Estimated by a model fitted to DFT

Task: estimate the estimated HSE06 result for N in interstitial configuration in charge state -2 in zinc-blende GaSb.
Answer: long-range migration barrier 1.16 eV

Task: estimate the ML-estimated HSE06 result for a nearest-neighbor pair of a vacancy on the silicon site and a gold atom occupying a silicon site in zinc-blende SiGe [F-43m] (an ordered alloy) (remark: shallow levels aren't counted).
Answer: E(-1/-2) − E_VBM 0.73 eV

Task: estimate the ML-estimated HSE06 result for P substituting for Al in the first coordination shell of W at a site normally held by Al in α-Al2O3 [R-3c] (remark: shallow levels aren't counted).
Answer: transition level above valence band (+1/0) 5.13 eV

Task: estimate the ML-estimated HSE06 result for a complex of a Cd atom occupying a Si site and a C vacancy in 4H-SiC.
Answer: complex binding energy, Cd_Si(-2) + v_C(+2) → Cd_Si–v_C(0) 3.94 eV

Task: estimate the ML-estimated HSE06 result for a complex of a single H interstitial and one Ti atom in place of a host Hf atom at nearest-neighbour separation in polar orthorhombic HfO2 (remark: shallow levels aren't counted).
Answer: -2/-3 thermodynamic level (from VBM) 5.26 eV

Task: estimate the estimated HSE06 result for the Zn_Cd-F_i complex in zinc-blende CdTe.
Answer: binding energy of the pair in charge state +1 0.07 eV

Task: estimate the ML-estimated HSE06 result for a carbon atom occupying an oxygen site next to a vacant oxygen site in rutile SnO2 [P42/mnm].
Answer: fixed-charge binding energy for C_O(+4) + v_O(+2) → C_O–v_O(+6) -1.38 eV

Task: estimate the ML-r2SCAN result for Ta(i)(+2) in tetragonal ZrO2.
Answer: migration barrier 2.1 eV

Q: What does estimated HSE06 give for the As_O-Y_Si complex in Si2N2O [Cmc21]?
A: The energy released by the reaction As_O(+1) + Y_Si(0) → As_O–Y_Si(+1) is 2.37 eV.

Q: What does ML-estimated HSE06 give for a single I atom replacing S with an interstitial Cr atom as its nearest neighbour in bulk 2H-MoS2 (remark: shallow levels aren't counted)?
A: The transition level above valence band (+3/+2) is 0.31 eV.

Task: estimate the surrogate r2SCAN result for migration of interstitial sulfur in ZnO [P63mc] (wurtzite, charge -2).
Answer: migration barrier 1.07 eV

Task: estimate the surrogate HSE06 result for Be on the Sc site paired with Cl substituting for O in bixbyite Sc2O3.
Answer: association energy for Be_Sc(-1) + Cl_O(0) → Be_Sc–Cl_O(-1) 1.5 eV

Task: estimate the ML-predicted HSE06 result for W on the Ga sublattice paired with a single B atom replacing Ga at nearest-neighbour distance in zinc-blende GaAs [F-43m].
Answer: defect-pair binding energy for B_Ga(0) + W_Ga(0) → B_Ga–W_Ga(0) 0.06 eV

Task: estimate the ML-predicted HSE06 result for strontium in place of one gallium atom paired with an extra, interstitial chlorine atom in β-Ga2O3 (remark: shallow levels aren't counted).
Answer: ε(+1/0) referenced to the valence band edge 0.65 eV

Task: estimate the estimated HSE06 result for the Li_Ga-Se_N complex in wurtzite GaN [P63mc].
Answer: binding energy evaluated at mid-gap 1.75 eV

Q: What does surrogate HSE06 give for the P_Se-Si_W complex in bulk 2H-WSe2 (remark: shallow levels aren't counted)?
A: The -2/-3 ionization level above the VBM is 1.37 eV.

Q: What does estimated r2SCAN give for interstitial phosphorus diffusion in In2O3 [Ia-3] (bixbyite, charge -1)?
A: The activation energy for migration is 1.74 eV.

Task: estimate the ML-HSE06 result for a missing Zr atom beside Re on the Zr site in Hf0.5Zr0.5O2 in hafnia's polar orthorhombic form, with Hf and Zr in alternate (001) planes (remark: shallow levels aren't counted).
Answer: ε(-3/-4) − E_V 4.26 eV

Task: estimate the estimated HSE06 result for C on Ce's site next to Mn on Ce's site in fluorite CeO2 (remark: shallow levels aren't counted).
Answer: +4/+3 ionization level above the VBM 0.38 eV

Q: What does estimated HSE06 give for Be substituting for Si paired with substitutional Cd on the Si site at nearest-neighbour distance in alpha-quartz SiO2 (remark: shallow levels aren't counted)?
A: The 0/-1 level relative to the VBM is 2.01 eV.

Task: estimate the estimated HSE06 result for the Ga_Cu-I_O complex in Cu2O [Pn-3m] (remark: shallow levels aren't counted).
Answer: ε(+1/0) referenced to the valence band edge 1.39 eV

Q: What does estimated r2SCAN give for P(O) diffusing via V(O) with charge +1 in La2O3 (hexagonal)?
A: The energy barrier for diffusion (excluding formation) is 1.51 eV.

Q: What does ML-estimated HSE06 give for the Ti_Ge substitutional defect and F substituting for O on neighbouring sites in rutile GeO2 [P42/mnm]?
A: The binding energy in the neutral charge state is 0.12 eV.

Task: estimate the estimated HSE06 result for interstitial Mn next to interstitial Mn in diamond cubic Si [Fd-3m] (remark: shallow levels aren't counted).
Answer: ε(+1/0) − E_V 0.87 eV

Task: estimate the ML-HSE06 result for the C_Al-Fe_Al pair in w-AlN (remark: shallow levels aren't counted).
Answer: -2/-3 level relative to the VBM 5.34 eV

Task: estimate the ML-estimated HSE06 result for the first-neighbour pair formed by the Zn_B substitutional defect and interstitial Ni in BN [F-43m].
Answer: neutral complex dissociation energy 3.79 eV